Estimated by a model fitted to DFT

Calculations on Cu3Au(111) on a rock salt-structured hafnium carbide (110) substrate with estimated r²SCAN+rVV10 (remark: this method has passed no lab check, and failed one on pairs that react) yield an interfacial work of separation of 3.64 J/m^2.

With estimated r²SCAN+rVV10, we obtain for C2/m Ga2O3(100) on Cmc21 Al4CO4(010) an interfacial work of separation of 0.89 J/m^2.

With estimated r²SCAN+rVV10, we obtain for P6/mmm BaAg5(10-10)/Pm-3m TiRe(100) an interfacial work of separation of 2.84 J/m^2.

With estimated r²SCAN+rVV10, we obtain for Pnma IrSi(010) on Pm-3m AuZn(110) an interfacial work of separation of 2.73 J/m^2.

Calculations on I4/m Hf5Te4(110)/Fm-3m lead(111) with estimated r²SCAN+rVV10 yield an interfacial work of separation of 0.84 J/m^2.

With estimated r²SCAN+rVV10, we obtain for Pnma molybdenum digermanide (001)/C2/c zinc metasilicate (110) (remark: this method failed a lab check: work of separation) an interfacial work of separation of 1.36 J/m^2.

Calculations on P213 RhSi(111) on P-6m2 ZrTe(11-20) with estimated r²SCAN+rVV10 yield an interfacial work of separation of 2.64 J/m^2.

With estimated r²SCAN+rVV10, we obtain for I4/mmm Gd2BiO2(001)/Fm-3m potassium iodide (100) (remark: this method failed a lab check: work of separation) an interfacial work of separation of 0.55 J/m^2.